Estimated by a model fitted to DFT

When hexagonal AuSn(10-10)/pyrite-type CuS2(100) is calculated with ML-predicted r2SCAN+rVV10, the interface separation energy is 0.8 J m-2.

We ran ML-predicted r2SCAN+rVV10 on Fm-3m ErAs(100) on P42/mnm V8N(100) and found that its interface separation energy is 3 J m-2.